## ZrTa₂W₃ (space group #123)
ML-r2SCAN results
interband ε2 (0.5 eV): 69

## In₅Ag (space group #74)
ML-r2SCAN results
interband ε2 (0.5 eV): 144

## La₆Sb₂P₃Se (space group #12)
ML-r2SCAN+rVV10 results
interband ε2 (0.5 eV): 0.81

## NdSc2ZnIn2FePt2 (space group Pnma)
ML-r2SCAN results
interband ε2 (0.5 eV): 66